| Crystal | Symmetry | Theory | Remark | Highest Γ-point phonon frequency [cm⁻¹] |
|---|---|---|---|---|
| BaSrSiSe4 | P21/m, monoclinic | ML-r²SCAN+rVV10 | without LO-TO splitting | 440 |
| Cd5NiO6 | P-1, triclinic | ML-r²SCAN+U | without LO-TO splitting | 476 |
| Sr2VSbO6 | Cmc21 | ML-DFT-r2SCAN | without LO-TO splitting | 849 |
| Gd3NiBS7 | P63, hexagonal | ML-DFT-r2SCAN | without LO-TO splitting | 686 |